crystal; space group; system; functional; remark; result
bilayer CrHI; -; -; ML-r2SCAN+rVV10; this method failed a lab check; W_sep 0.248 J/m^2
La-Ga-O-N glass (cation ratio La:Ga = 55:45, N/(N+O) = 0.17); -; -; an ML model of a learned potential; -; specific mass 5.45 g/cc
Mg2HgCdTe4; I-42m; missing Mg atom (VMg), at the defect's most favorable μ limit; ML-r2SCAN+rVV10 with HSE06 band edges; further charges may be stable; formation energy ΔEf with the Fermi level at the center of the bandgap 1.34 eV
GeZr3O8; P-1; v_O migration, ion charge: -2, path: the easiest; ML-r2SCAN on a learned potential's paths; -; diffusion barrier 0.80 eV
MnSO4·H2O; C2/c; -; ML-r2SCAN+U and HSE06; -; static relative permittivity 7.0
NiTiGe2O7; P1; calculated at 300 K; ML-r2SCAN+U; -; lattice thermal conductivity without isotope scattering 7.3 W/m-K
BAs (110) with a ScZn overlayer; -; -; ML-r2SCAN with HSE06 band edges; this method failed a lab check; electron barrier height 1.37 eV
RuB2 (110)–Pd (001) interface; -; -; ML-r2SCAN+rVV10; this method failed a lab check; ideal work of separation 4.21 J/m^2